Surrogate-model predictions

Formula, Space group, System, Functional, Remark, Result
α-quartz SiO2, -, Hf on Si's site next to interstitial Fe, surrogate HSE06, shallow levels aren't counted, distance of the +2/+1 level below the conduction band 6.26 eV
monoclinic hafnium oxide, -, vanadium at an interstitial site next to nitrogen at an interstitial site, ML-predicted HSE06, -, "Eb ((N(i)-vanadium(i))[2+] formed from N(i)[0] + vanadium(i)[2+], positive means attraction) 1.63 eV"
zinc-blende GaP, F-43m, complex of a magnesium atom occupying a gallium site and tantalum at a gallium site, estimated HSE06, -, binding energy (attraction positive) for Mg_Ga(-1) + Ta_Ga(+2) → Mg_Ga–Ta_Ga(+1) 0.69 eV
2H-WSe2, -, Na interstitial beside interstitial H, ML-estimated HSE06, shallow levels aren't counted, transition level above valence band (+1/0) 1.2 eV
hexagonal La2O3, P-3m1, Ti occupying one La site and B at a site normally held by La on neighbouring sites, ML-HSE06, shallow levels aren't counted, +4/+3 thermodynamic level (from VBM) 0.11 eV
HfZrO4, Pc, "complex of lanthanum replacing a hafnium atom and substitutional magnesium on the zirconium sublattice, an ordered alloy", estimated HSE06, shallow levels aren't counted, position of the -1/-3 level above the VBM 1.64 eV
diamond-cubic Ge, Fd-3m, Ga occupying one Ge site next to F on the Ge sublattice, surrogate HSE06, -, binding energy (positive if they attract) (between neutral defects) 1.53 eV
MgO, Fm-3m, "Ge migration by the vacancy mechanism, rock-salt, on Mg's site, paired with a vacancy of Mg, charge 0", estimated HSE06, -, energy barrier for diffusion (excluding formation) 2.59 eV
c-BN, -, Nb in place of one B atom next to a missing B atom, estimated HSE06, -, "binding energy, neutral complex from neutral partners 6.05 eV"
wurtzite AlN, -, C-on-Al substitution in the first coordination shell of the N vacancy, ML-estimated HSE06, shallow levels aren't counted, thermodynamic +1/0 level above the valence band 3.19 eV
cuprite (Cu2O), -, single Co interstitial next to interstitial Co, ML-estimated HSE06, -, binding energy when E_F lies at mid-gap -0.07 eV
GaAs, F-43m, "P migration by the vacancy mechanism, zinc-blende, on As's site, paired with a vacancy of As, charge -2", ML-r2SCAN, -, migration energy 2.56 eV